Cd15Zn16InPSe31 (Cm) by ML-HSEsol -> predicted band-gap energy 1.6 eV
Ca2NiO6Pa (C2/m, no. 12) by ML-HSE -> predicted band-gap energy 2.2 eV
NbO12P4 (P3m1, no. 156) by ML-HSE -> predicted band-gap energy 1.9 eV
CuMg5Zn (P4/mmm, no. 123) by ML-HSE -> predicted band-gap energy 0.0 eV
CaMg3O12Po2Te2 (P-1, no. 2) by ML-HSE -> predicted band-gap energy 3.7 eV
Ge2S6Te (P2, no. 3) by ML-HSE -> predicted band-gap energy 2.3 eV
GeSi2Te3Y6 (C2/m, no. 12) by ML-HSE -> predicted band-gap energy 0.0 eV
N2Zn7 (R3m, no. 160) by ML-G0W0 with spin-orbit coupling -> predicted band-gap energy 0.2 eV
Al3GeMgN5 (C2/m, no. 12) by ML-HSE -> predicted band-gap energy 4.2 eV
Ga16Te8Se31O (Cm) by ML-HSEsol -> predicted band-gap energy 1.8 eV
cubic BiGaO3 by ML-DD-r²SCANH with spin-orbit coupling -> predicted band-gap energy 2.7 eV
Be12Ge3Hg4P16Sn (P4/nmm, no. 129) by ML-HSE -> predicted band-gap energy 0.8 eV